Within ML-r2SCAN+rVV10 with HSE06 band edges, a film of face-centered cubic Ag(100) on rhombohedral RbTbSe2(11-20), fit 2 (remark: this method failed a lab check; 4f levels left out) is found to have a ΦBn of 0.74 eV.

Within ML-r2SCAN+rVV10 with HSE06 band edges, Fm-3m Ac(111) on Pbcn Rh2S3(100) (remark: this method failed a lab check) is found to have a ΦBn of 0.43 eV.

P63/mmc TaS2(0001) on R-3m LaCuO2(01-12) was studied in ML-r2SCAN+rVV10 with HSE06 band edges (remark: this method failed a lab check), where its ΦBn equals 2.94 eV.

a film of tetragonal TiAl3(112) on rhombohedral Bi2Te3(0001) was studied in ML-r2SCAN+rVV10 with HSE06 band edges (remark: this method failed a lab check), where its ΦBn equals -0.75 eV.

Within ML-r2SCAN+rVV10 with HSE06 band edges, P63/mmc ZrNi3(10-10) on P-31m PbSb2O6(10-12) (remark: this method failed a lab check) is found to have a ΦBn of 0.43 eV.

Within ML-r2SCAN+rVV10 with HSE06 band edges, a film of hexagonal LiPd(0001) on hexagonal ZnS(11-20) (remark: this method failed a lab check) is found to have a ΦBn of 1.07 eV.

a film of rhombohedral Bi4Se3(0001) on cubic SiC2N4(110) was studied in ML-r2SCAN+rVV10 with HSE06 band edges (remark: this method failed a lab check), where its ΦBn equals 2.79 eV.

a film of cubic RhSi(100) on orthorhombic ScAlN2(010) [wurtzite (10-10)] was studied in ML-r2SCAN+rVV10 with HSE06 band edges (remark: this method failed a lab check), where its ΦBn equals 2.03 eV.